| Compound | Symmetry | Method | Valence spin splitting coefficient α [eV Å] |
|---|---|---|---|
| TlMn₃Te₂ | #12 | ML-r2SCAN + SOC | 0.0000 |
| RbNa₂SmI₆ | #146 | ML-r2SCAN + SOC | 0.1123 |
| GeWO4 | P2/c | ML-r2SCAN + SOC | 0.0000 |
| Cu₄O(PO₄)₂ | #62 | ML-r2SCAN + SOC | 0.0000 |
| KRbSeCl₂O₆ | #143 | ML-r2SCAN + SOC | 0.0645 |
| YMnScGaO₆ | #157 | ML-r2SCAN + SOC | 0.0462 |
| C₁₁H₂₁MgO₆ | #2 | ML-r2SCAN + SOC | 0.0000 |
| B₁₀H₁₄S₂ | #15 | ML-r2SCAN + SOC | 0.0000 |
| KLi₂LaCl₆ | #146 | ML-r2SCAN + SOC | 0.0810 |
| AgCuCdGeSe₄ | #13 | ML-r2SCAN + SOC | 0.1033 |
| ordered Cs₀.₅Rb₀.₅PO₂ | #67 | ML-r2SCAN + SOC | 0.0000 |
| SrAl₂H₂F₆ | #164 | ML-r2SCAN + SOC | 0.0000 |